Rough figures, taken from calculations and perturbed at random.

When silver-vacancy-assisted migration of silver-site nickel in fcc metallic silver is treated with approximate DFT-r2SCAN, the activation energy of diffusion is about 1.72 eV.
For the segregation energy per defect for a Σ3 (110) twist boundary in copper with interstitial carbon at position 1, the approximate DFT-r2SCAN value is about -0.83 eV.
Modelling iron hopping between interstitial positions in monoclinic zirconium(IV) oxide (net charge 0, unpaired electrons: 2) with approximate DFT-r2SCAN, one finds that the upper bound on the migration barrier (in all three dimensions) is about 2.8 eV.
Approximate DFT-HSE06 predicts the binding energy (positive if they attract) (between neutral defects) for the germanium–zirconium complex (Ge(Y)–Zr(Y)) in cubic yttrium sesquioxide to be 2.6 eV.
Here the shift of the electron barrier for an amorphous Ti0.62(Si,Ge)0.38 contact to Si0.5Ge0.5 with As substituting for Si in the film (site 5 of sample 1, neighbours: 8 Ti, 1 Ge) is given by approximate r2SCAN (VASP, relaxed) as about 0.0 eV.
Method: approximate DFT-r2SCAN; property: transition level above valence band (+1/0); structure: the arsenic–carbon complex (As(Si)–C(Si)) in diamond cubic elemental silicon (No. 227); value: about 1.12 eV.
[approximate DFT-r2SCAN] The top of the highest hop in which the guest moves for tantalum-vacancy-assisted migration of tantalum-site tin in bcc elemental tantalum is 0.41 eV.
The short answer is that the approximate DFT-r2SCAN upper bound on the migration barrier (in all three dimensions) for tin hopping between interstitial positions in zircon-type hafnium(IV) silicate (net charge 0) (remark: The lowest form's or the saddle's largest moves, in the smaller cell and then in HSE06, add up to over 0.8 Å, so HSE06's value is less sure) is 1.0 eV.
As for the MoSi2-type OsAl2(001)/cubic ZnSe(110) interface, the valence offset (film less substrate) with approximate r2SCAN+rVV10 with HSE06 band edges comes out at 1.00 eV.
With approximate DFT-r2SCAN, the segregation energy (from the interior of InP) for Si in place of Al or In at the interface of In0.5Al0.5As on InP(001) (1.43×10¹⁴ per cm²) is about -0.08 eV.
For H migration by the interstitial mechanism in TiO2 (I41/amd, anatase, charge +1), the approximate DFT-HSE06 migration barrier (within the (0 0 1) plane) is 0.3 eV.
Note on vanadium hopping between interstitial positions in rutile germanium(IV) oxide (doubly positive, unpaired electrons: 3): migration barrier (along [0 0 1]) with approximate DFT-r2SCAN is 0.64 eV.
